Rough figures, taken from calculations and perturbed at random.

Within approximate HSE, the impurity energy at the interface relative to the Ge interior for a substitutional Tl impurity (Ge or Si site) at the Ge-on-Si(111) interface (1.95×10¹⁴ per cm²) comes to about 0.0 eV.
The relative solute energy in bulk Si₀.₅Ge₀.₅ (solute in bulk Si taken as zero) for substitutional In on Ge or Si sites at the Si₀.₅Ge₀.₅/Si(001) interface (1.69×10¹⁴ per cm²) (remark: the alloy is an ordered stand-in), according to approximate HSE, is -0.47 eV.
Result for Ge at the Si position neighboring Be at the Si position in 4H-silicon carbide (remark: Be_Si–Ge_Si(+1) may not be converged; at or just beyond a band edge in HSE06), approximate HSE level, (0/+1) thermodynamic transition level below the conduction band edge: about 3.73 eV.
The approximate HSE result for the E_bind for neutral defects (energy released on pairing) of a Sn vacancy neighboring F at the O position in rutile tin dioxide (remark: the host may rearrange around F_O–v_Sn(0); F_O–v_Sn can rearrange into a lower defect; v_Sn(0) can rearrange into a lower defect; the host may rearrange around v_Sn(0); v_Sn can rearrange into a lower defect) is 2.61 eV.
The table lists the approximate HSE migration barrier for 3D diffusion for V_Si-mediated Te_Si diffusion in 3C-silicon carbide (F-43m, q=+1, unpaired electrons: 1) as 6.55 eV.
Note that the approximate HSE06+SOC segregation energy with respect to a bulk site for substitutional C on Si site 11 (9 Ti neighbors) in the amorphous Ti₀.₆₂Si₀.₃₈ contact film on Si (sample 4) is 0.97 eV.
The entry for V_Ta-mediated Re_Ta diffusion in bcc tantalum (Im-3m) records the approximate r²SCAN diffusivity activation energy EA as 4.40 eV.
The approximate r²SCAN value of the highest TS energy among impurity hops for V_O-mediated F_O diffusion in zinc oxide (q=+1) is about 2.2 eV.
For N at the O position neighboring La at the Zr position in monoclinic zirconia (P2₁/c), the E_bind for neutral defects (energy released on pairing) at the approximate HSE level of theory is about 2.32 eV.
For a bilayer with antimony telluride on top of Mo₀.₅W₀.₅Se₂, we find the approximate r2SCAN+rVV10 with HSE06 band edges conduction band offset ΔEc (positive if lower in the bottom layer) to be -0.70 eV.
Property: impurity energy at the interface relative to the Si interior; system: Na in an interfacial interstitial site of the Si₀.₅Ge₀.₅/Si(110) heterostructure (1.19×10¹⁴ per cm²) (remark: the alloy is an ordered stand-in); approximate r²SCAN value: about -0.30 eV.
For the migration barrier along [0 1 0] for As migration by the interstitial mechanism in Al2O3 (C2/m, θ-phase, charge -1), the approximate r²SCAN value is about 0.13 eV.
Based on approximate r²SCAN, the metastable (0/+1) thermodynamic transition level above the valence band edge for Hf at the Al position neighboring Ge at the Al position in alpha-alumina (R-3c) is estimated at about 3.7 eV.
Next is a bilayer with MoSTe on top of MoTeSe, where approximate r2SCAN+rVV10 with HSE06 band edges puts the conduction band offset ΔEc (positive if lower in the bottom layer) at 0.63 eV.
Result for vanadium migration by the interstitial mechanism in ZnTe (F-43m, zinc-blende, charge 0, unpaired electrons: 3) (remark: The search reached its limit of time before it had tried every likely hop, so a lower path is likelier than usual; In r2SCAN, at the highest saddle, a mostly filled level lies 0.31 eV above the host's conduction edge, so with that method's gap the defect may not hold this charge there; If the spin changes on the way, to 5 unpaired electrons, the barrier in r2SCAN could be as low as 0.73 eV; If the spin changes on the way, to 5 unpaired electrons, the barrier in HSE06 could be as low as 0.82 eV), approximate r²SCAN level, migration barrier for 3D diffusion: 1.08 eV.
We consider phosphorus replacing silicon at site 2 (surrounded by 2 Ti and 3 Si) in atomic plane 2 of sample 14 of an amorphous Ti₀.₅₀Si₀.₅₀ contact on silicon, for which the approximate HSE06+SOC change in n-type Schottky barrier height is about 0.01 eV.
According to approximate r²SCAN, the impurity energy at the interface relative to the Si interior for Li as an interstitial at the interface of Si0.75Ge0.25 on Si(110) (1.19×10¹⁴ per cm²) (remark: the alloy is an ordered stand-in) equals about -0.06 eV.
This section concerns Zn at the Al position neighboring C at the N position in aluminum nitride, whose (-2/-1) thermodynamic transition level above the valence band edge in approximate HSE is 2.6 eV.
